Compound & Symmetry & Functional & Remark & Result \\
\hline
BCl3 & C2/m & ML-r2SCAN+D4 & - & predicted bandgap energy 5.9 eV \\
junction between InAlP (In fraction 0.6875) and In$_{0.3125}$Al$_{0.6875}$As$_{0.125}$P$_{0.875}$ grown on MgS$_{0.5}$Te$_{0.5}$(110) & - & ML-HSE06 + spin-orbit coupling & this method failed a lab check & band offset CBM(In$_{0.3125}$Al$_{0.6875}$As$_{0.125}$P$_{0.875}$) − CBM(In$_{0.6875}$Al$_{0.3125}$P) 0.0 eV \\
Sc4Sb5Ag & P4/mmm & ML-r2SCAN & - & G 24 GPa \\
junction between β-AlIn$_{0.25}$Sc$_{0.75}$O$_{3}$ and β-Ga$_{2}$O$_{3}$ grown on β-Al$_{0.5}$Ga$_{1.5}$O$_{3}$(010) & - & an ML model of a dielectric-dependent hybrid + spin-orbit coupling & this method failed a lab check & band offset VBM(β-AlIn$_{0.25}$Sc$_{0.75}$O$_{3}$) − VBM(β-Ga$_{2}$O$_{3}$) 0.0 eV \\